# A fitted model's guesses for possibly hypothetical materials

ML-r2SCAN meta-GGA run on Au12Co8Cu15Zn5 (Pmm2), (130) slab finished: work function = 4.78 eV
ML-r2SCAN meta-GGA run on F5FrH4 (I4_1/a) finished: high-frequency relative permittivity = 1.93
ML-DFT (PBEsol) run on Mn2Zn11 (I-43m), (110) slab finished: work function = 4.38 eV
ML-r2SCAN meta-GGA run on MoN5Se2Sr6 (R3) finished: hole effective mass m_h* = 10.4 m_0
ML-r2SCAN+rVV10 run on CaS3Sr2 (Immm) finished: hole effective mass m_h* = 0.86 m_0
ML-r2SCAN meta-GGA run on SiO2/HfO2 (amorphous, oxide dipole layer with Ba/In = 75/25) (remark: a learned potential made the glass; this method failed a lab check; the HfO2 is largely crystalline) finished: V_th shift = -1.149 V
ML-HSE06 hybrid DFT run on O18Sc6SeTi3 (P1), V_Sc (remark: further charges may be stable) finished: (0/+) donor level above the valence band = 1.36 eV
ML-r2SCAN meta-GGA run on Er2MoO5 (P4_2/m) finished: ε(0) = 19.9
ML-r2SCAN meta-GGA run on HfN2Ta2 (C2/c) finished: bulk elastic modulus = 268 GPa
ML-r2SCAN meta-GGA run on Gd5O12Y3 (I-43m), (211) slab, from the bulk band edges finished: ionization potential (IP) = 5.05 eV
ML-r2SCAN meta-GGA run on O7Sc2Sn2 (Fd-3m) finished: ε(0) = 30.8
ML-r2SCAN+rVV10 run on Al (111)/Ti-terminated Ti3SiC2 (0001) (312 MAX structure) stack (remark: this method failed a lab check) finished: work of separation W_sep = 3.78 J m-2
ML-r2SCAN+rVV10 run on B2PbS4 (Cccm), (100) slab finished: ionization potential (IP) = 6.19 eV
ML-r2SCAN meta-GGA run on AlGaAs2 (001)/VPd2 interface finished: specific interfacial energy = 0.37 J m-2
ML-HSE06+SOC run on junction between In0.75Al0.25As0.3125P0.125Sb0.5625 and MgTe grown on CdTe(001) (remark: this method failed a lab check) finished: electron barrier from In0.75Al0.25As0.3125P0.125Sb0.5625 into MgTe = 1.41 eV
ML-r2SCAN meta-GGA run on amorphous Sr44S33Te23 (remark: a learned potential made the glass) finished: static relative permittivity = 15.1
ML-HSE06+SOC run on GaAs/In0.1875Ga0.8125As0.625P0.375 on GaP(001) (remark: this method failed a lab check) finished: electron barrier from GaAs into In0.1875Ga0.8125As0.625P0.375 = -0.04 eV
ML-r2SCAN meta-GGA run on fluorine in aluminum at 900 K finished: intergranular segregation free energy = -0.72 eV
ML-r2SCAN+rVV10 run on CaS12V2W4 (P-31m) (remark: without LO-TO splitting) finished: highest optical phonon frequency at Γ = 433 1/cm
ML-r2SCAN meta-GGA run on Ba2HfO8Sr2Zr (C2), V_Zr^×, Zr-rich finished: energy of formation = 15.81 eV
ML-r2SCAN+rVV10 with HSE06 band edges run on monolayer Bi2Se3 on CuZn(110) (remark: this method failed a lab check) finished: Schottky barrier Φ_n = -0.81 eV
ML-r2SCAN meta-GGA run on AgAlGaO14Re3 (P-1) finished: ε(0) = 5.89
ML-r2SCAN with HSE06 band edges run on β-Ga2O3 (-201)/ScP interface (remark: this method failed a lab check) finished: Schottky barrier Φ_n = -0.08 eV
ML-r2SCAN meta-GGA run on RhY5Zn4 (P4/mmm) finished: formation energy from the elements = -0.48 eV atom⁻¹
ML-r2SCAN meta-GGA run on Y3Mg2Al7 (R-3m) finished: electron-phonon resistivity at 300 K = 24.0 μΩ cm
ML-r2SCAN meta-GGA run on V2Sn6AsP3O21 (P-1) finished: high-frequency relative permittivity = 4.06
ML-r2SCAN meta-GGA run on Fe3Ni12Zn (P4/mmm) finished: shear modulus of elasticity = 101 GPa
ML-r2SCAN+rVV10 run on Ag2MgS4Sn (I-42m) finished: formation energy from the elements = -0.65 eV atom⁻¹
ML-r2SCAN meta-GGA run on ZnMgSiO4 (R3m) finished: hole effective mass m_h* = 3.3 m_0
ML-RPBE run on As2SiZn (I-42d), (110) slab finished: RPBE-calculated oxygen adsorption energy ΔE_O* = 0.26 eV
ML-HSE06 hybrid DFT run on Si3RuS6 (R-3) finished: predicted band-gap energy = 2.15 eV
ML-r2SCAN meta-GGA run on Ga2Mg7Pd3Y2 (P4_1) finished: formation energy from the elements = -0.51 eV atom⁻¹